Calculated results with some random noise added

According to approximate HSE06 hybrid DFT, a tungsten divacancy (v_W–v_W) in 2H-tungsten disulphide (P63/mmc, hexagonal) (remark: the host may rearrange around v_W–v_W(-1)) has a (0/-1) thermodynamic transition level above the valence band edge of 0.63 eV.
According to approximate HSE06 hybrid DFT, Hf on Al's site next to interstitial H in alpha-Al2O3 (R-3c) has a pair binding energy (Hf_Al^+1 + H_i^+1 ⇌ (Hf_Al–H_i)^+2, energy released on pairing) of -0.23 eV.
According to approximate HSE06 hybrid DFT, the Al-S pair (Al_Si–S_O) in low quartz (silicon dioxide) has a pair binding energy (Al_Si^+1 + S_O^+1 ⇌ (Al_Si–S_O)^+2, energy released on pairing) of 3.37 eV.
At the approximate HSE06 hybrid DFT level, the Ga-P pair (Ga_Ge–P_Ge) in diamond-cubic germanium shows a pair binding energy (Ga_Ge^-1 + P_Ge^+1 ⇌ (Ga_Ge–P_Ge)^0, energy released on pairing) of 0.79 eV.
According to approximate HSE06 hybrid DFT, the N-Sr pair (N_O–Sr_Hf) in m-hafnia (remark: N_O–Sr_Hf(0) has rearranged away from the named sites; the host may rearrange around N_O–Sr_Hf(0); the host may rearrange around Sr_Hf(0)) has a pair binding energy (neutral defects, energy released on pairing) of 2.49 eV.
According to approximate HSE06 hybrid DFT, the Cu-Zn pair (Cu_Ga–Zn_Ga) in ZB gallium(III) arsenide has a pair binding energy (Cu_Ga^-1 + Zn_Ga^-1 ⇌ (Cu_Ga–Zn_Ga)^-2, energy released on pairing) of -0.11 eV.
According to approximate HSE06 hybrid DFT, the C-F pair (C_O–F_i) in monoclinic zirconium dioxide (remark: C_O–F_i(+3) can rearrange into a lower defect; C_O–F_i(+2) can rearrange into a lower defect; C_O–F_i can rearrange into a lower defect) has a (+3/+2) thermodynamic transition level above the valence band edge of 3.3 eV.
According to approximate r2SCAN meta-GGA, diffusion of Cu-site Co via Cu vacancies in fcc copper (Fm-3m, cubic) has a migration barrier for 3D percolation of 1.05 eV.
At the approximate HSE06 hybrid DFT level, the C-Mg pair (C_O–Mg_Ga) in β-gallium(III) oxide (C2/m, monoclinic) (remark: the host may rearrange around C_O–Mg_Ga(+3)) shows a pair binding energy (C_O^+4 + Mg_Ga^-1 ⇌ (C_O–Mg_Ga)^+3, energy released on pairing) of 0.6 eV.
At the approximate HSE06 hybrid DFT level, the Al-N pair (Al_C–N_C) in cubic diamond (carbon) shows a (0/-1) thermodynamic transition level above the valence band edge of 4.61 eV.
At the approximate HSE06 hybrid DFT level, the H-O pair (H_i–O_i) in diamond cubic silicon shows a pair binding energy (H_i^-1 + O_i^0 ⇌ (H_i–O_i)^-1, energy released on pairing) of 0.31 eV.
At the approximate r2SCAN meta-GGA level, Li migration by the interstitial mechanism in GeO2 (P3121) (α-quartz, charge +1) shows a migration barrier E_m in the [0 0 1] direction of 0.06 eV.